- orthorhombic Sc$_{4}$Se$_{3}$OCl$_{4}$ (Cmm2, #35): ML-r2SCAN meta-GGA ε$_{∞}$ (r2SCAN) 5.20
- monoclinic Ba$_{3}$Sm$_{4}$O$_{9}$ (C2, #5): ML-r2SCAN meta-GGA ε$_{∞}$ (r2SCAN) 4.05
- trigonal MgZnO$_{2}$ (P3$_{1}$21, #152): ML-r2SCAN meta-GGA ε$_{∞}$ (r2SCAN) 3.33
- hexagonal La$_{3}$CrBiO$_{6}$S$_{3}$ (P6$_{3}$/m, #176): ML-HSE06 hybrid DFT ion-clamped dielectric constant 6.42
- monoclinic AcGaSe$_{2}$Br$_{8}$ (Pc, #7): ML-HSE06 hybrid DFT ion-clamped dielectric constant 3.70
- orthorhombic ZnFeON (Pmc2$_{1}$, #26): ML-r²SCANh ion-clamped dielectric constant 6.46
- HfTi3O8 (P2/c): ML-HSE06 hybrid DFT ion-clamped dielectric constant 5.43
- rhombohedral K$_{4}$RaU$_{3}$O$_{12}$ (R-3m, #166): ML-r2SCAN meta-GGA ε$_{∞}$ (r2SCAN) 3.94
- tetragonal Dy$_{2}$VO$_{4}$(AsO$_{4}$) (I-4m2, #119): ML-r2SCAN meta-GGA ε$_{∞}$ (r2SCAN) 3.71
- monoclinic Rb$_{2}$GeS$_{3}$ (C2/m, #12): ML-r²SCAN and r²SCAN+rVV10 ion-clamped dielectric constant 3.47
- rhombohedral magnesium silicon nitride (MgSiN$_{2}$) (R-3m, #166): ML-r2SCAN meta-GGA ion-clamped dielectric constant 4.71
- Ba2GeO4 (Pnma): ML-HSE06 hybrid DFT ion-clamped dielectric constant 3.31
- monoclinic lanthanum(III) oxide (La$_{2}$O$_{3}$) (Cc, #9): ML-r2SCAN meta-GGA ε$_{∞}$ (r2SCAN) 4.35
- C2Sc2O7 (Fd-3m): ML-HSE06 hybrid DFT ion-clamped dielectric constant 3.59
- Li2BaGeS4 (I-42m): ML-HSE06, on the structure from r²SCAN+rVV10 HSE06 electronic dielectric constant 4.42
- triclinic NiAsO$_{3}$ (P1, #1): ML-HSE06, on the structure from r²SCAN+U ion-clamped dielectric constant 3.84
- orthorhombic Sr$_{4}$Zn$_{2}$Sn$_{2}$Se$_{10}$S (Pmm2, #25): ML-HSE06 hybrid DFT ion-clamped dielectric constant 6.25
- monoclinic Al$_{2}$PtPbCl$_{10}$ (P2$_{1}$/c, #14): ML-r²SCAN and r²SCAN+rVV10 ion-clamped dielectric constant 3.19
- triclinic Cs$_{6}$Na$_{4}$Nd$_{5}$Re$_{5}$P$_{20}$ (P1, #1): ML-r2SCAN meta-GGA ε$_{∞}$ (r2SCAN) 8.3
- trigonal CoFeIn$_{2}$O$_{6}$ (P3m1, #156): ML-r²SCAN+U and HSE06 ion-clamped dielectric constant 5.00
- hexagonal rubidium strontium fluoride (RbSrF$_{3}$) (P6$_{3}$/mmc, #194): ML-r2SCAN meta-GGA ion-clamped dielectric constant 2.01
- Ge3As4Pd2S10 (P-1): ML-r2SCAN meta-GGA ε$_{∞}$ (r2SCAN) 6.95
- triclinic C$_{24}$H$_{40}$N$_{2}$O$_{12}$ (P-1, #2): ML-r²SCAN and r²SCAN+rVV10 ion-clamped dielectric constant 2.57
- rhombohedral Ca$_{3}$CdCl$_{8}$ (R-3m, #166): ML-r²SCAN and r²SCAN+rVV10 ion-clamped dielectric constant 2.84
- triclinic NaCaAlS$_{2}$O$_{9}$ (P-1, #2): ML-r2SCAN meta-GGA ion-clamped dielectric constant 2.54
- monoclinic calcium titanium oxide (CaTiO$_{3}$) (P2$_{1}$/c, #14): ML-r²SCAN+U and HSE06 ion-clamped dielectric constant 4.08
- monoclinic La$_{5}$Y$_{7}$Tc$_{2}$H$_{7}$O$_{26}$ (Pc, #7): ML-HSE06 hybrid DFT ion-clamped dielectric constant 4.02
- rhombohedral mercuric sulfide (HgS) (R3m, #160): ML-HSE06 hybrid DFT ion-clamped dielectric constant 7.93
- BaAu2F8 (P21/c): ML-r2SCAN meta-GGA ion-clamped dielectric constant 2.58
- orthorhombic Sr$_{4}$NF$_{5}$ (Immm, #71): ML-r2SCAN meta-GGA ion-clamped dielectric constant 2.82
- tetragonal RbBa$_{2}$AcF$_{8}$ (I-4m2, #119): ML-HSE06 hybrid DFT ion-clamped dielectric constant 2.18
- monoclinic Sc$_{3}$GaO$_{6}$ (P2$_{1}$/m, #11): ML-HSE06 hybrid DFT ion-clamped dielectric constant 4.01